Please note that all values here are machine-learned estimates of the indicated method's results, not actual calculations or measurements. Some random noise has been added.

The short answer is that the estimated r2SCAN meta-GGA segregation energy (dopant energy at the best interface site minus that inside the semiconductor) for the Au interstitial in the interfacial region of W5Si3/Si(111) (remark: an idealized interface) is -2.8 eV.
For a system consisting of interstitial Pt at the buried interface of ScGa-covered SiGe(110) (remark: an idealized interface), the estimated r2SCAN meta-GGA segregation energy (best interface site versus semiconductor bulk, negative values favour pile-up) is -2.4 eV.
For the vanadium interstitial located at the Ge(110)/ZrSi2 (C49) boundary (remark: an idealized interface), the estimated r2SCAN meta-GGA segregation energy (best interface site versus semiconductor bulk, negative values favour pile-up) is -2.9 eV.
For a system consisting of a single Zn atom replacing Ge at the interface that Ge(100) forms with Ca5Si3 (remark: an idealized interface), the estimated r2SCAN meta-GGA dopant segregation energy (best interface site relative to the semiconductor interior, negative if the interface is preferred) is about -0.79 eV.
Estimated r2SCAN meta-GGA dopant segregation energy for a single Mn interstitial at the Ge(110) face beneath a layer of TaC (rock salt) (remark: an idealized interface): about -3.45 eV.
Density functional theory with estimated r2SCAN meta-GGA puts the segregation energy (negative when the best interface site is more stable than a site inside the semiconductor) for Y0.8Al0.2O1.5 on Si(100) with substitutional Ga at the interface (remark: an idealized interface; a learned potential made the glass) at -0.3 eV.
The interface segregation energy (lowest-energy interface site minus semiconductor bulk site) that estimated r2SCAN meta-GGA assigns to the Li_i defect sitting between the ScAg (relaxed from COD 1509537) film and the SiGe(100) surface (remark: an idealized interface) is -0.89 eV.
Property: dopant segregation energy (positive if the dopant prefers the semiconductor interior to every interface site); system: an interstitial Ni atom sitting between the Rh2P (relaxed from COD 1539071) film and the SiGe(110) surface (remark: an idealized interface); estimated r2SCAN meta-GGA value: about -1.68 eV.
We consider the H_i defect where V3Si meets SiGe(100) (remark: an idealized interface), for which the estimated r2SCAN meta-GGA bulk-to-interface transfer energy (dopant energy at the best interface site minus that in the semiconductor) is -1.75 eV.
Within the estimated r2SCAN meta-GGA approximation, the interface segregation energy (referenced to the dopant inside the semiconductor, negative if the best interface site attracts it) for interstitial Li at the interface of Zr3In on Si(100) (remark: an idealized interface) takes the value -0.91 eV.
[estimated r2SCAN meta-GGA] The energy of segregation (dopant at the optimal interface site minus dopant in the semiconductor) for an interface between ZrW2 (relaxed from COD 1540828) and Si(110) containing substitutional P (remark: an idealized interface) is -1.5 eV.
Checked the estimated r2SCAN meta-GGA dopant segregation energy (positive if the dopant prefers the semiconductor interior to every interface site) for B at a site normally held by Si at the Si(100) face beneath a layer of Ta2AlC (MAX phase) (remark: an idealized interface) and got about -0.9 eV.
For a system consisting of the Ge_Si substitutional defect at the Nb2Se/Si(100) interface (remark: an idealized interface), the estimated r2SCAN meta-GGA bulk-to-interface transfer energy (dopant energy at the best interface site minus that in the semiconductor) is about -0.26 eV.
Going by estimated r2SCAN meta-GGA, the best-site segregation energy (interface minus semiconductor interior) for an extra Cl atom between lattice sites where Lu3Si5 meets Ge(110) (remark: an idealized interface) should be about -4.3 eV.
